trigonal ScGa6Se5S3 in P-3m1, no. 164, (10-11) surface plane; ML-r²SCAN+D4; ionisation energy: 5.6 eV
trigonal CsHf8N11 in P-3m1, no. 164, (11-21) surface plane; ML-r²SCAN; ionisation energy: 4.3 eV
orthorhombic SrSeCl in Immm, no. 71, (0 1 1) surface plane; ML-r²SCAN+U; ionisation energy: 5.6 eV
tetragonal CdIn2SnP4 in I-42m, no. 121, (1 0 2) surface plane; ML-r²SCAN; ionisation energy: 5.4 eV
monoclinic LaDy3S6 in P21/m, no. 11, (0 1 0) surface plane; ML-r²SCAN+rVV10 (remark: 4f levels left out); ionisation energy: 5.9 eV
Ce2H4S in R-3m, (01-12) surface; ML-r²SCAN+rVV10; ionisation energy: 3.5 eV
orthorhombic Cu2ZnGeS4 in Pmn21, no. 31, (0 1 0) surface plane; ML-r²SCAN+rVV10; ionisation energy: 5.1 eV
InFe(BO3)2 in R-3, (10-14) surface; ML-r²SCAN+U+rVV10; ionisation energy: 7.1 eV